Neural-network predictions for real and hypothetical materials:

[ML-DFT-r2SCAN] a-Al-Si-Sr-O-N (cation ratio Al:Si:Sr = 62:26:12, N/(N+O) = 0.15) (remark: a learned potential made the glass): formation energy = -2.79 eV/atom
[ML-r²SCAN+rVV10] NbSb₂(001) (C2/m) covered by GeTe(110) (Fm-3m), fit 3 (remark: this method failed a lab check): work of separation = 1.88 J/m²
[ML-DFT-r2SCAN] Ca25Mg7Ga4Rh3 [C2/m]: plasma energy in r2SCAN = 1.95 eV
[ML-DFT-r2SCAN] a-Y-Si-Ti-O-N (cation ratio Y:Si:Ti = 57:40:3, N/(N+O) = 0.15) (remark: a learned potential made the glass): formation energy = -3.15 eV/atom
[ML-DFT-r2SCAN] film of ScRh₃ on BAs(001): interface energy = 0.27 J/m²
[ML-DFT-r2SCAN] orthorhombic titanium tungsten ruthenium boride TiW₂Ru₅B₂ [P222]: energy of formation = -0.40 eV per atom
[ML-DFT-HSE06] triclinic lanthanum vanadium oxide LaVO₄ [P-1]: predicted band gap = 4.95 eV
[ML-r²SCAN+rVV10 with HSE06 band edges] Bi₁₂SiO₂₀(110) (I23) with a Ti₂AlC(0001) (P6₃/mmc) overlayer (remark: this method failed a lab check): electron barrier = 1.35 eV
[ML-r²SCAN with HSE06's shift] amorphous Al45Ge33Te22 oxide (remark: a learned potential made the glass; this method failed a lab check): predicted Tauc gap = 4.35 eV
[ML-DFT-HSE06] monoclinic cesium silver fluoride Cs₃Ag₂F₆ [C2/c]: predicted band gap = 1.44 eV
[ML-DFT-r2SCAN] orthorhombic FeAl₃Au₂ intermetallic [Pbcn], (001) surface: work function = 4.53 eV
[ML-r²SCAN with HSE06's shift] a-Lu-B-O-N (cation ratio Lu:B = 72:28, N/(N+O) = 0.33) (remark: a learned potential made the glass; this method failed a lab check): predicted Tauc gap = 3.86 eV